Surrogate-model predictions

With ML-predicted HSE06, we obtain for Ge occupying one Al site as a nearest neighbour of Mg occupying one Al site in theta-Al2O3 a defect-pair binding energy for Ge_Al(+1) + Mg_Al(-1) → Ge_Al–Mg_Al(0) of 0.6 eV. Calculations on the K_i-N_i pair in monoclinic HfO2 with ML-estimated HSE06 yield a binding energy for all-neutral constituents of 3.6 eV. Calculations on the first-neighbour pair formed by Zr on the Ga sublattice and P at a site normally held by Ga in β-Ga2O3 [C2/m] with ML-HSE06 yield an equilibrium binding energy at mid-gap of -0.52 eV. With ML-predicted HSE06, we obtain for the first-neighbour pair formed by an extra H atom between lattice sites and a single As atom replacing N in hexagonal BN a pair binding energy for a Fermi level at the valence band's top of -0.11 eV. With ML-predicted HSE06, we obtain for the 1NN complex of a single Cu interstitial with the La-on-Zr substitution in HfZrO4 [Pc] (an ordered alloy) a binding energy associated with La_Zr(-1) + Cu_i(+1) → La_Zr–Cu_i(0) of 0.33 eV. Calculations on a nearest-neighbor pair of palladium replacing a silicon atom and an iodine atom occupying a silicon site in 4H-SiC with estimated HSE06 yield a neutral complex dissociation energy of 2.27 eV. Calculations on In on Ga's site next to interstitial Cl in wurtzite GaN with estimated HSE06 yield a pair binding energy at total charge -1 of 0.23 eV. Calculations on fluorine substituting for silicon next to gallium in place of one silicon atom in silicon with estimated HSE06 yield an energy gain upon F_Si(+1) + Ga_Si(-1) → F_Si–Ga_Si(0) of 1.44 eV. Calculations on a Se_O substitution next to interstitial chromium in quartz (SiO2) [P3221] with ML-estimated HSE06 yield a binding energy (positive if they attract) (Se_O(0) + Cr_i(+1) → Se_O–Cr_i(+1)) of 0.36 eV. Calculations on one Cr atom in an interstitial position and the Sb-on-In substitution side by side in zinc-blende InP with surrogate HSE06 yield a complex binding energy, Sb_In(+1) + Cr_i(+1) → Sb_In–Cr_i(+2) of 0.14 eV. Calculations on the first-neighbour pair formed by the K interstitial and Sn substituting for Ti in rutile TiO2 with ML-estimated HSE06 yield a binding energy associated with Sn_Ti(0) + K_i(+1) → Sn_Ti–K_i(+1) of -0.04 eV. Calculations on a nearest-neighbor pair of Si replacing a Zn atom and a Se_Zn substitution in cubic ZnSe with estimated HSE06 yield an association energy for Se_Zn(0) + Si_Zn(0) → Se_Zn–Si_Zn(0) of 1.47 eV. Calculations on the nearest-neighbour pair of the Mn interstitial and Cl on the O sublattice in quartz-type GeO2 with ML-estimated HSE06 yield a binding energy evaluated at mid-gap of -0.87 eV.